tetragonal K2Zn13S14 (P-4m2, tetragonal), interstitial Zn (Zn_i), in the growth limit that most favours this defect by ML-r2SCAN with HSE06 band edges (remark: further charges may be stable) => formation energy with Fermi level in mid gap 1.76 eV
tetragonal MgZn3Si4P8 (P-4, tetragonal), interstitial Cu (Cu_i) by an ML model of the study of a defect (r2SCAN+rVV10, against HSE06's band edges) (remark: further charges may be stable) => defect's formation energy in mid-gap, under the growth that favours it 1.16 eV